According to ML-r2SCAN+rVV10, triclinic C6H7N3OS (No. 2) has a bulk modulus (K) of 13 GPa.

At the ML-r2SCAN+U level, orthorhombic AlTl3ZnNi3F14 (No. 71) shows a bulk modulus (K) of 68 GPa.

According to ML-DFT (r2SCAN), orthorhombic LaAg4 (No. 63) has a bulk modulus (K) of 73 GPa.

According to ML-r2SCAN+rVV10, monoclinic ZrTa2S6 (No. 12) has a bulk modulus (K) of 35 GPa.

At the ML-r2SCAN+U level, GdInWO6 (Pna21) shows a bulk modulus (K) of 163 GPa.

According to ML-DFT (r2SCAN), hexagonal Y9Ga3Ni3Hg2S23 (No. 173) has a bulk modulus (K) of 63 GPa.

According to ML-DFT (r2SCAN), monoclinic TlLa(CO3)2 (No. 15) has a bulk modulus (K) of 56 GPa.

At the ML-r2SCAN+U level, monoclinic BiSbO2F2 (No. 15) shows a bulk modulus (K) of 37 GPa.

According to ML-DFT (r2SCAN), monoclinic MgRu(PO4)2 (No. 12) has a bulk modulus (K) of 86 GPa.

According to ML-DFT (r2SCAN), Pt2Ir (Cmcm) has a bulk modulus (K) of 296 GPa.

According to ML-DFT (r2SCAN), orthorhombic Nb2Te (No. 69) has a bulk modulus (K) of 78 GPa.

According to ML-DFT (r2SCAN), monoclinic LaNiRhSe3 (No. 12) has a bulk modulus (K) of 77 GPa.